Task: estimate the ML-r2SCAN meta-GGA result for Al2SrAg2Se5 (Cm).
Answer: me* (DOS) 0.222 m_0

Q: What does ML-r2SCAN+rVV10 give for Au(001) on TiSi-ended Ti5Si3(10−11) (Mn5Si3 structure)?
A: The interfacial separation is 1.38 angstrom.

Q: What does ML-r2SCAN meta-GGA give for ordered MgGa0.5Al4.5 (P4/mmm)?
A: The stiffness coefficient c11 is 122 GPa.

Q: What does ML-r2SCAN+rVV10 give for K6Mg3Si4Bi2S17 (Pna21) (at 300 K)?
A: The specific-heat-weighted anharmonic phonon linewidth in percent of frequency is 4.91.

Q: What does ML-r2SCAN+SOC give for LuNa3Ge2O7 (P63/m)?
A: The SOC-induced conduction-band spin splitting is 0.0 meV.

Q: What does ML-r2SCAN meta-GGA give for Y5Cu4Si6Ni10 (Pm)?
A: The ρλ is 19.0 ×10⁻¹⁶ Ω m².

Q: What does ML-r2SCAN meta-GGA give for In72NiLa23 (P-6m2)?
A: The density ρ is 7.32 g/cm^3.

Task: estimate the ML-r2SCAN meta-GGA result for AgSi2As3O12 (R-3c).
Answer: intensity of the strongest IR band 4216 km/mol

Q: What does ML-r2SCAN meta-GGA give for ReV2Nb2Be22Ti2 (Pm)?
A: The Im ε_inter at ħω = 5 eV is 10.3.

Task: estimate the ML-r2SCAN meta-GGA result for Pd5Ca4Sc (P4/mmm).
Answer: cell volume per atom 20.7 Å³/atom

Q: What does ML-r2SCAN+U give for MnSn2O4 (Pnma)?
A: The K/μ is 2.00.

Q: What does ML-r2SCAN meta-GGA give for Zr8SiS2 (Pm-3)?
A: The volume-normalized absorption cross section of a small nanosphere in water (400–700 nm) is 14.5 μm²/μm³.